Sr2SiZrO6 in Fm-3m by ML-DFT (r2SCAN) → effective mass of electrons 0.89 m_0
CsSr2Au2F16 in I41md by ML-DFT (r2SCAN) → effective mass of electrons 16.2 m_0